Output of a DFT surrogate (not simulated directly).

At the ML-r2SCAN meta-GGA level, Ag$_{6}$Co$_{6}$Ho (Immm) shows a reflectance at 633 nm of 62.1 %.
According to ML-r2SCAN meta-GGA, BaMg4Si (Pmma) has a reflectance at 633 nm of 59.9 %.
At the ML-r2SCAN meta-GGA level, AlCuTi$_{4}$N$_{2}$ (P$\bar{6}$m2) shows a reflectance at 633 nm of 48.6 %.
According to ML-r2SCAN meta-GGA, Ti2AsS (Pmmn) has a reflectance at 633 nm of 47.2 %.